Properties predicted by machine learning for known or invented materials (not calculations):

We ran ML-r2SCAN+rVV10 on the GaB4Sb5 (120) surface (space group I-4, No. 82) and found that its ionization potential is 4.78 eV.
When the Zn4Bi6O13 (110) surface (space group I-43m, No. 217) is calculated with ML-GGA-PBEsol, the ionization potential is 5.51 eV.
We ran ML-r2SCAN+rVV10 on the NbTe3Br (010) surface (space group C2/c, No. 15) and found that its ionization potential is 4.91 eV.
When the NaCdPO4 (013) surface (space group Pnma, No. 62) is calculated with ML-r2SCAN+rVV10, the ionization potential is 6.31 eV.
We ran ML-r2SCAN+rVV10 on the (010) surface of BaPd2SiSe4 (space group I222) and found that its ionization potential is 5.26 eV.
When the Ca3O4Te (101) surface (space group P-1, No. 2) is calculated with ML-r²SCAN, the ionization potential is 4.16 eV.
We ran ML-r²SCAN on the Al(ClO3)3 (10-10) surface (space group P6_3, No. 173) and found that its ionization potential is 8.43 eV.
We ran ML-r2SCAN+rVV10 on the Ag2PaCl7 (001) surface (space group C2/c, No. 15) and found that its ionization potential is 7.21 eV.
We ran ML-r2SCAN+U on the Sr2Fe2Si2O9 (010) surface (space group Pbcn, No. 60) and found that its ionization potential is 5.08 eV.
When the Li16Se7O (001) surface (space group P2_1/c, No. 14) is calculated with ML-r²SCAN, the ionization potential is 4.75 eV.
When the Mg2InPN4 (110) surface (space group Pmn2_1, No. 31) is calculated with ML-r²SCAN, the ionization potential is 4.30 eV.
When the (112) surface of Mg7SiN6 (space group Ibam) is calculated with ML-r²SCAN, the ionization potential is 3.38 eV.